Estimated by a model fitted to DFT

Ag3Sn (100)/Ti3AlC (111) stack; ML-estimated r²SCAN+rVV10; work of separation W_sep 2.9 J m⁻²
Fm-3m CoSi2(111) on P42/mnm SnO2(100); ML-estimated r²SCAN+rVV10 (remark: this method failed a lab check: work of separation); work of separation W_sep 1.94 J m⁻²
SrTl (100)/Cu6Sn5 (001) stack; ML-estimated r²SCAN+rVV10; work of separation W_sep 1.73 J m⁻²
P-6m2 LiPd(10-10) on Pm-3m FeNi3(111); ML-estimated r²SCAN+rVV10; work of separation W_sep 3.43 J m⁻²
iridium trifluoride (10-11)/Ge2ON2 (010) stack; ML-estimated r²SCAN+rVV10; work of separation W_sep 1.88 J m⁻²
niobium monoxide (100)/calcium chloride (100) stack; ML-estimated r²SCAN+rVV10 (remark: this method failed a lab check: work of separation); work of separation W_sep 0.85 J m⁻²
hafnium nitride (100)/SrGa4 (112) stack; ML-estimated r²SCAN+rVV10; work of separation W_sep 1.81 J m⁻²
Y(0001) on Si-ended CoSi(111) (FeSi structure); ML-estimated r²SCAN+rVV10 (remark: this method has passed no lab check, and failed one on pairs that react); work of separation W_sep 3.81 J m⁻²
niobium (110)/niobium arsenide (101) stack; ML-estimated r²SCAN+rVV10; work of separation W_sep 3.79 J m⁻²
SrAg5 (0001)/rhombohedral alumina (0001) stack; ML-estimated r²SCAN+rVV10 (remark: this method failed a lab check: work of separation); work of separation W_sep 1.69 J m⁻²
MgAu (111)/Mo3B2 (100) stack; ML-estimated r²SCAN+rVV10; work of separation W_sep 2.72 J m⁻²
copper (100)/Pd13Te3 (100) stack; ML-estimated r²SCAN+rVV10; work of separation W_sep 3.13 J m⁻²
barium fluoride (111)/CaGa4O7 (20-1) stack; ML-estimated r²SCAN+rVV10; work of separation W_sep 0.93 J m⁻²
tantalum diboride (0001)/cobalt distannide (100) stack; ML-estimated r²SCAN+rVV10; work of separation W_sep 2.95 J m⁻²
Pnnm PtGe2(110) on Pm-3m SmRh(110); ML-estimated r²SCAN+rVV10; work of separation W_sep 2.53 J m⁻²
lanthanum bismuthide (100)/NaScO2 (10-14) stack; ML-estimated r²SCAN+rVV10 (remark: this method failed a lab check: work of separation); work of separation W_sep 0.67 J m⁻²
LaMg2 (111)/zirconium disilicide (010) stack; ML-estimated r²SCAN+rVV10; work of separation W_sep 2.88 J m⁻²
Pm-3n Nb3Pt(100) on I41/a SrMoO4(101); ML-estimated r²SCAN+rVV10 (remark: this method failed a lab check: work of separation); work of separation W_sep 1.27 J m⁻²
lanthanum oxyfluoride (001)/zinc gallate (100) stack; ML-estimated r²SCAN+rVV10; work of separation W_sep 2.35 J m⁻²
PtCoO2 (01-12)/Ba2ZrO4 (001) stack; ML-estimated r²SCAN+rVV10 (remark: this method failed a lab check: work of separation); work of separation W_sep 0.84 J m⁻²
Fd-3m CoCr2O4(100) on P4/nmm ThOTe(001); ML-estimated r²SCAN+rVV10; work of separation W_sep 1.35 J m⁻²
pentatitanium trisilicide (0001)/calcium iodide (0001) stack; ML-estimated r²SCAN+rVV10 (remark: this method failed a lab check: work of separation); work of separation W_sep 0.53 J m⁻²
HoHg (110)/tin selenide (100) (Pnma) stack; ML-estimated r²SCAN+rVV10 (remark: this method failed a lab check: work of separation); work of separation W_sep 1.46 J m⁻²
lead fluoride (110)/ferroelectric orthorhombic hafnium oxide (110) stack; ML-estimated r²SCAN+rVV10; work of separation W_sep 1.49 J m⁻²